# Output of a DFT surrogate for possibly hypothetical materials (not simulated directly)

Task: estimate the ML-r2SCAN+rVV10 result for a-Ge33.4La2.9O49.1N14.7 (remark: a learned potential made the glass).
Answer: formation energy -1.51 eV/atom

Q: What does ML-r2SCAN+rVV10 give for a-In-P-Ti-Sn-O (cation ratio In:P:Ti:Sn = 36:26:20:18) (remark: a learned potential made the glass)?
A: The formation energy is -2.33 eV/atom.

Task: estimate the ML-r2SCAN+rVV10 result for amorphous Sb16Ge7Se77 (remark: a learned potential made the glass).
Answer: formation energy -0.07 eV/atom

Task: estimate the ML-r2SCAN+rVV10 result for a-W-Ba-O (cation ratio W:Ba = 67:33) (remark: a learned potential made the glass).
Answer: formation energy -2.62 eV/atom

Task: estimate the ML-r2SCAN+rVV10 result for a-Si-B-P-O (cation ratio Si:B:P = 58:24:18) (remark: a learned potential made the glass).
Answer: formation energy -2.73 eV/atom

Q: What does ML-r2SCAN+rVV10 give for a-Se-Sb-S (34 at.% Sb and 18 at.% S, balance Se) (remark: a learned potential made the glass)?
A: The formation energy is -0.16 eV/atom.

Q: What does ML-r2SCAN+rVV10 give for a-S-As-Te (35 at.% As and 27 at.% Te, balance S) (remark: a learned potential made the glass)?
A: The formation energy is 0.01 eV/atom.

Task: estimate the ML-r2SCAN+rVV10 result for a-Se-Sb-Ge (36 at.% Sb and 23 at.% Ge, balance Se) (remark: a learned potential made the glass).
Answer: formation energy -0.06 eV/atom

Task: estimate the ML-r2SCAN+rVV10 result for a-Zr-Ge-Te-Ta-O (cation ratio Zr:Ge:Te:Ta = 48:21:19:12) (remark: a learned potential made the glass).
Answer: formation energy -2.70 eV/atom

Task: estimate the ML-r2SCAN+rVV10 result for a-Si0.52C0.48:H (25 at.% H, mass density 2.078 g cm⁻³) (remark: a learned potential made the glass).
Answer: formation energy 0.14 eV/atom

Q: What does ML-r2SCAN+rVV10 give for amorphous Hf38La38Zr20Ti4 oxide (remark: a learned potential made the glass)?
A: The formation energy is -3.74 eV/atom.

Task: estimate the ML-r2SCAN+rVV10 result for a-Si-Co-O-H (11 at.% Co, 5 at.% O and 4 at.% H, balance Si, mass density 1.472 g cm⁻³) (remark: a learned potential made the glass).
Answer: formation energy 0.13 eV/atom